Machine-learning estimates, not calculations

| Compound | Symmetry | Case | Functional | Remark | Transition level below conduction band (-2/-4) [eV] |
|---|---|---|---|---|---|
| HfSiO4 | I41/amd | Na on Hf's site next to P on Si's site | surrogate HSE | shallow levels aren't counted | 0.71 |